Surrogate-model predictions

Formula; Method; Remark; Separation work [J m⁻²]
Pm-3m NdHg(100) on P-3m1 HfS2(0001); surrogate r²SCAN+rVV10; this method failed a lab check: work of separation; 2.1
Pnma Pt2Ge3(001) on P4/nmm BaHI(001); surrogate r²SCAN+rVV10; this method failed a lab check: work of separation; 0.3
Fd-3m MgAl2O4(100) on C2/c Li3TaO4(001); surrogate r²SCAN+rVV10; -; 1.7
NbRu(101)/HfSiO4(110) interface; surrogate r²SCAN+rVV10; this method failed a lab check: work of separation; 1.9